## orthorhombic ScIn5Al6O18 [Pmc21], H interstitial defect, in the growth that favours it most
ML-r²SCAN with HSE06 band edges results
remark: further charges may be stable
formation energy with Fermi level in mid gap: 0.30 eV

## monoclinic HgZn2Te3 [Cc], H interstitial defect
an ML model of the study of a defect (r²SCAN+rVV10, against HSE06's band edges) results
remark: further charges may be stable
defect's formation energy in mid-gap, under the growth that favours it: 1.93 eV

## tetragonal AgZn2AlTe4 [I-42m], Na interstitial defect
an ML model of the study of a defect (r²SCAN+rVV10, against HSE06's band edges) results
remark: further charges may be stable
defect's formation energy in mid-gap, under the growth that favours it: 1.52 eV

## cubic BaO [Fm-3m], Au substitutional on O, in the growth that favours it most
ML-r²SCAN with HSE06 band edges results
remark: further charges may be stable
formation energy with Fermi level in mid gap: 2.83 eV

## K2TeO2F4 [I4/m], interstitial K, in the growth that favours it most
ML-r²SCAN with HSE06 band edges results
remark: further charges may be stable
formation energy with Fermi level in mid gap: 0.61 eV

## monoclinic As4S4 [P21/c], Si substitutional on As
an ML model of the study of a defect (r²SCAN+rVV10, against HSE06's band edges) results
remark: further charges may be stable
defect's formation energy in mid-gap, under the growth that favours it: 1.89 eV

## hexagonal Zn3AlAs3 [P63mc], H interstitial defect, in the growth that favours it most
ML-r²SCAN+rVV10 with HSE06 band edges results
remark: further charges may be stable
formation energy with Fermi level in mid gap: 1.36 eV

## monoclinic GaFe2Sb3 [Cc], Fe-on-Ga antisite, in the growth that favours it most
ML-r²SCAN+rVV10 with HSE06 band edges results
remark: further charges may be stable
formation energy with Fermi level in mid gap: 0.90 eV

## orthorhombic WMoSe4 [Cmm2], F substitutional on Se, in the growth that favours it most
ML-r²SCAN+rVV10 with HSE06 band edges results
remark: further charges may be stable
formation energy with Fermi level in mid gap: 1.60 eV

## cubic Sc2Si2O7 [Fd-3m], Au interstitial defect
an ML model of the study of a defect (r²SCAN, against HSE06's band edges) results
remark: further charges may be stable
defect's formation energy in mid-gap, under the growth that favours it: 8.57 eV

## MgZn4Se4S [Imm2], Sb on Se's site
an ML model of the study of a defect (r²SCAN, against HSE06's band edges) results
remark: further charges may be stable
defect's formation energy in mid-gap, under the growth that favours it: 1.28 eV

## hexagonal InGa3C3 [P63/mmc], Ga vacancy defect, in the growth that favours it most
ML-r²SCAN with HSE06 band edges results
remark: further charges may be stable
formation energy with Fermi level in mid gap: 3.01 eV